Estimates, from a fitted model

# ML-estimated bandgap [electron volts]; ML-estimated average volume per atom [Å³/atom]; ML-estimated thermal conductivity [W/(m K)]; ML-estimated isotropic shear modulus [GPa]
MnNiFeN4: 0.73 10.43 8.7 58
P8Pb7Se19: 1.4 25.6 0.81 15.0
PbSbO2N: 1.9 15.94 2.08 37.4
Na4CaTl2S14Ge5: 2.6 24.5 0.75 12.9
Rb2Cu3Te4Pt: 0.67 27.0 2.68 13.3
Sr3Al2As4: 1.6 26.7 1.90 29.5
CuGa0.77In0.23S2: 2.1 19.36 3.35 33.3
Sr1.94Ca0.06Cu1.98CoS2O2: 2.0 15.69 1.96 38.0
K4EuP2: 1.0 35.0 1.17 9.4
Cu2HgIn2Se5: 0.73 24.9 1.55 20.2
BaReH8.97F0.03: 3.5 10.44 2.13 15.6
RbNbMo2O7: 1.5 13.49 2.69 60
Sr3As2 [Ia-3, No. 206]: 1.1 33.3 1.72 19.1
Y3Ga0.85Ge0.15O6: 5.5 13.45 3.69 66
CoSb2MoO7: 2.3 14.50 1.81 25.1
Bi0.5Sb1.5Te2S: 0.33 30.0 0.76 19.7